ML-DFT (r2SCAN) predicts that InAg5 (P4/mmm) has a predicted bandgap of 0.0 eV.

ML-r²SCAN+U predicts that La2CuS4 (P2_1/c) has a predicted bandgap of 2.0 eV.

ML-DFT (r2SCAN) predicts that ZnGa2GeP4 (I-42m) has a clamped-ion permittivity ε∞ computed with the r2SCAN functional of 10.

ML-hybrid DFT (HSE06) predicts that amorphous As91Ti9 oxynitride with 35% N (remark: a learned potential made the glass) has a predicted band gap (tail states included) of 2.9 eV.

ML-r²SCAN+rVV10 with HSE06 band edges predicts that the monolayer α-In2Se3 (octahedral indium down)/antimony(0001) interface (remark: this method failed a lab check) has an electron barrier height of -0.4 eV.

ML-RPBE gives the Mo2CoB2 (011) surface (Immm) a RPBE-calculated hydrogen adsorption energy ΔE_H* of -0.7 eV.

ML-r²SCAN with HSE06 band edges gives Fe on Cu's site in CuBeGaSe3 (Cm) (in the growth that favours it most) (remark: further charges may be stable) an E_form (EF at midgap) of 0.7 eV.

ML-r²SCAN with HSE06 band edges gives HfNi2Ga on a silicon(001) substrate, with segregated Be (remark: this method failed a lab check) an electron barrier height of 0.4 eV.

ML-r²SCAN+rVV10 gives amorphous Hf-Al-Y-O (cation ratio Hf:Al:Y = 56:35:9) (remark: a learned potential made the glass) a dens. of 7.3 g/cm3.

ML-DFT (r2SCAN) gives Y3GePt2 (Pnma) a bulk elastic modulus of 92 GPa.

ML-r²SCAN+rVV10 with HSE06 band edges predicts that rhombohedral RbLaO2(0001) on a rhombohedral yttrium oxyfluoride (0001) substrate has a band offset VBM(film) − VBM(substrate) of 5.2 eV.

ML-r²SCAN with HSE06 band edges gives O_i in strontium orthogermanate (Pna2_1) (in the growth that favours it most) (remark: further charges may be stable) an E_form (EF at midgap) of 1.8 eV.

ML-DFT (r2SCAN) predicts that a dilute Sr solute in Ag (Fm-3m) has a solution energy relative to the elemental solute of 0.2 eV.

ML-r²SCAN with HSE06's shift predicts that amorphous bismuth-germanium-selenium (33 at.% Bi, 30 at.% Ge and 37 at.% Se) (remark: a learned potential made the glass; this method failed a lab check) has a predicted band gap energy by the Tauc method of 0.7 eV.

ML-DFT (r2SCAN) predicts that Zn3GaAl6PS12 (P1) has a predicted bandgap of 3.2 eV.

ML-RPBE predicts that the Mg4In8CoNi4 (011) surface (Cmcm) has a *CO adsorption energy ΔE from RPBE of -1.5 eV.

ML-DFT (r2SCAN) gives CsTcF8 (P4/nmm) a CBM effective mass of 13 m_e.

an ML model of a dielectric-dependent hybrid + SOC gives NaSbO3/KTaO3 on LaAl0.25Sc0.75O3(001) (remark: this method failed a lab check) a band offset CBM(second layer) − CBM(first layer) of 1.3 eV.

ML-DFT (r2SCAN) gives Mg3Ba2S5 (Imm2) a predicted bandgap of 2.6 eV.

ML-r²SCAN with hybrid band edges gives amorphous B2O3 on AlGaAs2 (remark: a learned potential made the glass; this method failed a lab check) a band offset CBM(insulator) − CBM(semiconductor) of 3.4 eV.

ML-RPBE predicts that the Y2Sc2Ge2N (110) surface (I4/mmm) has a RPBE-calculated nitrogen adsorption energy ΔE_N* of -1.2 eV.

ML-HSE06 + SOC gives Si0.96875Sn0.03125/gallium, pseudomorphic on Ge(001) (remark: this method failed a lab check) a band offset CBM(second layer) − CBM(first layer) of 0.6 eV.

ML-DFT (r2SCAN) predicts that TiPt3 on a cadmium sulfide (000-1) substrate has a specific interfacial energy of 1.0 J m⁻².

ML-hybrid DFT (HSE06) predicts that Ge_i in GeO(SeO4) (C2/c) (remark: further charges may be stable) has a trap level Et − Ev (0/-) of 3.4 eV.